# Surrogate-model predictions for real and hypothetical materials (not simulated directly)

According to ML-r²SCAN, ScGa<sub>7</sub>As<sub>8</sub> [No. 216] has a static dielectric constant of 14.1. At the ML-r²SCAN level, melt-quenched amorphous Te<sub>0.43</sub>Si<sub>0.31</sub>Se<sub>0.26</sub> (remark: a learned potential made the glass) shows a static dielectric constant of 8.7. According to ML-DD-RSH-CAM, a vanadium-on-Y antisite defect in wakefieldite (YVO<sub>4</sub>) (remark: further charges may be stable) has an E(+/0) - E<sub>VBM</sub> of 2.30 eV. According to ML-r²SCAN, crystalline NbLaC<sub>2</sub>/Al<sub>2</sub>O<sub>3</sub> (remark: a learned potential made the glass) has an unrelaxed W<sub>sep</sub> of 2.46 J m-2.